These calculated values have been blurred a little, so none is exact

compound  symmetry  case  method  remark  result
α-Al2O3  R-3c  C on Al's site next to C on O's site  approximate HSE06  C_Al–C_O(+5) may not be converged; the host may rearrange around C_Al–C_O(+4); the host may rearrange around C_Al–C_O(+5); a level of C_Al–C_O may be missing  (+5/+4) defect level above the top of the valence band 2.01 eV
molybdenite (molybdenum disulphide)  P6₃/mmc, #194  selenium substituting for sulfur next to rhenium substituting for molybdenum  approximate HSE06  -  (+1/0) defect level above the top of the valence band 1 eV